These calculated values have been blurred a little, so none is exact

A V_Ga vacancy in zinc-blende GaP was studied in approximate HSE06 (remark: v_Ga can rearrange into a lower defect), where its transition level above valence band (0/-1) equals 0.32 eV.